{"compound": "Br1 Cl1 Cs1", "space_group": "I4/mmm", "method": "ML-HSE06", "estimated band gap [eV]": 3.52}
{"compound": "Cu2 Hg1 S2 Si1 Te2", "space_group": "C2", "system": "Si-site Li, in the growth that favours it most", "method": "ML-r²SCAN with HSE06 band edges", "remark": "further charges may be stable", "formation energy with Fermi level in mid gap [eV]": 1.47}